Estimated by a model fitted to DFT

α-Al2O3, nearest-neighbor pair of a Cu atom at an interstitial site and Na in place of one Al atom by surrogate HSE06 → fixed-charge binding energy (q = 0) 2.17 eV
HfO2 (Pca21), Ni on Hf's site next to Ta on Hf's site by ML-predicted HSE06 → defect-pair binding energy for Ni_Hf(-2) + Ta_Hf(0) → Ni_Hf–Ta_Hf(-2) 0.36 eV